Estimated by a model fitted to DFT

* 4H-SiC (P63mc), I occupying one Si site in the first coordination shell of the N-on-C substitution: ML-estimated HSE06 energy gain upon I_Si(-2) + N_C(+1) → I_Si–N_C(-1) 2.16 eV
* β-Ga2O3 (C2/m), C on O's site next to Fe on Ga's site: surrogate HSE06 Fermi-level-dependent binding energy at the host's own trapped hole's level -0.12 eV
* HfO2 (Pca21), nearest-neighbour configuration of substitutional Mg on the Hf site and an extra Be atom between lattice sites: ML-HSE06 binding energy evaluated at the conduction band's bottom -0.3 eV
* quartz (SiO2) (P3221), Ga on Si's site next to Y on Si's site: surrogate HSE06 defect-pair binding energy for Ga_Si(-1) + Y_Si(0) → Ga_Si–Y_Si(-1) 0.61 eV
* θ-Al2O3, Hf on the Al sublattice immediately neighbouring the P-on-O substitution: estimated HSE06 binding energy of the pair in charge state +5 -1.57 eV
* monoclinic ZrO2, nearest-neighbor pair of Nb in place of one Zr atom and substitutional Mg on the Zr sublattice: ML-HSE06 binding energy (Fermi level at the host's own trapped hole's level) -0.03 eV
* Hf0.5Zr0.5O2 in hafnia's polar orthorhombic form, with Hf and Zr in alternate (001) planes, Cu occupying one Zr site next to Na on the Zr sublattice: estimated HSE06 binding energy for E_F pinned at the conduction band's bottom -0.99 eV
* w-AlN, first-neighbour pair formed by a vacancy left by a missing Al atom and substitutional W on the Al site: ML-estimated HSE06 binding energy, neutral complex from neutral partners 5.48 eV